Surrogate-model predictions

According to surrogate HSE06, niobium replacing a hafnium atom next to phosphorus on the oxygen site in monoclinic HfO2 has a reaction energy gain for Nb_Hf(+1) + P_O(+3) → Nb_Hf–P_O(+4) of -0.15 eV.